These calculated values have been blurred a little, so none is exact

{"formula": "alpha-quartz SiO2", "sg": "P3221", "case": "Zr replacing a Si atom next to an O_i interstitial", "xc": "approximate HSE06", "binding energy (positive if they attract) (Zr_Si(0) + O_i(0) → Zr_Si–O_i(0)) [eV]": 0.25}
{"formula": "β-Ga2O3", "sg": "C2/m", "case": "substitutional Ca on the Ga sublattice next to Fe in place of one Ga atom", "xc": "approximate HSE06", "binding energy (positive if they attract) (between neutral defects) [eV]": 0.18}
{"formula": "monoclinic HfO2", "case": "Mg on Hf's site next to W on Hf's site", "xc": "approximate HSE06", "binding energy (positive if they attract) (Mg_Hf(-2) + W_Hf(0) → Mg_Hf–W_Hf(-2)) [eV]": 0.04}
{"formula": "wurtzite AlN", "case": "B_Al-Be_Al complex", "xc": "approximate HSE06", "binding energy (positive if they attract) (B_Al(0) + Be_Al(-1) → B_Al–Be_Al(-1)) [eV]": 0.08}
{"formula": "monoclinic ZrO2", "sg": "P21/c", "case": "Sc on the Zr sublattice and Nb substituting for Zr side by side", "xc": "approximate HSE06", "binding energy (positive if they attract) (Nb_Zr(-1) + Sc_Zr(-1) → Nb_Zr–Sc_Zr(-2)) [eV]": 0.3}
{"formula": "alpha-Al2O3", "case": "nearest-neighbor pair of silicon substituting for aluminum and calcium replacing an aluminum atom", "xc": "approximate HSE06", "Fermi-level-dependent binding energy at mid-gap [eV]": 0.72}
{"formula": "zinc-blende GaAs", "sg": "F-43m", "case": "one H atom in an interstitial position immediately neighbouring C occupying one As site", "xc": "approximate HSE06", "binding energy (Fermi level at the conduction band's bottom) [eV]": 0.63}
{"formula": "HfZrO4", "sg": "Pc", "case": "vacant Hf site paired with interstitial H at nearest-neighbour distance, an ordered alloy", "xc": "approximate HSE06", "remark": "v_Hf–H_i(-5) may not be converged; v_Hf can rearrange into a lower defect", "binding energy associated with v_Hf(-4) + H_i(-1) → v_Hf–H_i(-5) [eV]": 0.3}